| crystal | symmetry | case | functional | remark | result |
|---|---|---|---|---|---|
| melt-quenched amorphous TaSiTiScON (14.3 at.% Ta, 10.4 at.% Si, 8.2 at.% Ti, 2.9 at.% Sc, 38.6 at.% O and 25.7 at.% N) | - | - | ML-HSE | a learned potential made the glass | estimated bandgap with tail states 3.09 eV |
| Ag4Pt3Zn intermetallic | R32 | - | ML-r²SCAN | - | incompressibility 155 GPa |
| LaYMo intermetallic | Cm | - | ML-r²SCAN | - | plasma energy ħω_p 2.38 eV |
| LaTbBi2O6 (lanthanum terbium bismuth oxide) | Pnma | - | ML-r²SCAN+U | without LO-TO splitting | maximum zone-center phonon frequency (no LO-TO splitting) 606 1/cm |
| β-Ga2O3(001)–LaIr5 interface | - | - | ML-r²SCAN | - | interface energy E_int -0.28 J/m² |
| FeAlSi (iron aluminum silicide) | Fddd | (001) surface | ML-r²SCAN | - | surface energy per unit area 1.73 J/m² |
| CsRbZrTe3 (cesium rubidium zirconium telluride) | P2_1/c | - | ML-G0W0 with spin-orbit coupling | - | estimated Eg 1.62 eV |
| Ga2ZrF6 (gallium zirconium fluoride) | C2/m | (100) surface | ML-r²SCAN | - | surface energy per unit area 0.08 J/m² |